ML-r²SCAN+rVV10 gives Se4SnY2(110) (Imma) a VBM depth below vacuum of 5.03 eV.
ML-r²SCAN gives Al16CdN16O16Zn15 (Cm) an estimated bandgap energy of 2.30 eV.
ML-r²SCAN gives the W3In/hafnium oxide interface (remark: a learned potential made the glass; this method failed a lab check) an effective work function (EWF) of 4.01 eV.
ML-r²SCAN with HSE06 band edges predicts that a vacant nitrogen site in Mg7N6Si (Ibam) (remark: further charges may be stable) has a (+1/0) defect level above the top of the valence band of 2.91 eV.
ML-HSE predicts that oxygen-site fluorine in LaVO4 (lanthanum orthovanadate) (I41/a) (remark: further charges may be stable) has a (+1/0) defect level above the top of the valence band of 2.77 eV.
ML-r²SCAN+rVV10 with HSE06 band edges predicts that Ag2BaGeS4 (001) grown on barium zirconate (100) has a valence band offset ΔEv (positive if lower in the substrate) of 1.94 eV.
ML-r²SCAN gives SrCrO4 (P21/c) a hole effective mass of 7.2 m₀.
ML-r²SCAN+rVV10 predicts that the gold (111)/aluminum phosphide (110) interface (remark: this method failed a lab check) has a work of separation of 1.38 J m-2.
ML-r²SCAN gives an iron germanide contact to 3C-SiC (110) an interfacial energy of 2.59 J m-2.
ML-r²SCAN predicts that GeNb2Pd8 (Immm) has a G of 66 GPa.
ML-r²SCAN gives Pd2GaSb (P4/mbm) an estimated bandgap energy of 0.00 eV.
an ML model of a dielectric-dependent hybrid with spin–orbit coupling gives the junction between lanthanum lutetium oxide and BaZr0.75Sn0.25O3 (substrate: Sr0.5Pb0.5Zr0.75Sn0.25O3(001)) (remark: this method failed a lab check) a valence band offset ΔEv (positive if lower in the second layer) of 0.81 eV.
ML-r²SCAN+rVV10 gives Ge2P6Sr5 (Pbam) an estimated bandgap energy of 0.15 eV.
ML-r²SCAN with HSE06 band edges predicts that an iron germanide contact to silicon (110), with Be segregation (remark: this method failed a lab check) has a Schottky barrier to the conduction band of 0.48 eV.
an ML model of a dielectric-dependent hybrid with spin–orbit coupling predicts that the junction between β-Al0.75In0.25GaO3 and β-Al1.25In0.5Ga0.25O3 (substrate: β-Al0.5Ga1.5O3(010)) (remark: this method failed a lab check) has a valence band offset ΔEv (positive if lower in the second layer) of 0.15 eV.
an ML model of a dielectric-dependent hybrid with spin–orbit coupling gives the junction between potassium niobate and silver tantalate (substrate: NdScO3(001)) (remark: this method failed a lab check) a conduction band offset ΔEc (positive if lower in the first layer) of 0.77 eV.
ML-HSE06 on a learned potential's paths predicts that silver vacancy diffusion in AgNbRb2Te4 (Fddd) (ion charge: 2, path: the easiest) has a migration energy ΔEm of 0.92 eV.
ML-r²SCAN with HSE06's shift gives amorphous Lu55Hf45 oxide (remark: a learned potential made the glass; this method failed a lab check) an estimated Tauc gap of 5.42 eV.
ML-r²SCAN gives a NbZn3 contact to germanium (111) an interfacial energy of 0.94 J m-2.
ML-r²SCAN and r²SCAN+rVV10 predicts that C26H38N6Ni (C2/m) has a static εr of 3.62.
ML-r²SCAN gives Pt5RhZn4 (P4/mmm) a bulk resistivity at room temperature of 7.9 uOhm cm.
ML-r²SCAN predicts that Y6CO2N2 (C2/m) has a bulk elastic modulus of 128 GPa.
ML-r²SCAN gives a-AlScTiSiOx (Al:Sc:Ti:Si = 60:27:8:5) (remark: a learned potential made the glass) a formation energy of -3.26 eV/atom.
ML-r²SCAN+rVV10 with HSE06 band edges predicts that a hydrogen interstitial in Cd5S4Se (R3m) (at the chemical potential limit most favorable to the defect) (remark: further charges may be stable) has a formation energy (EF = Eg/2) of 1.34 eV.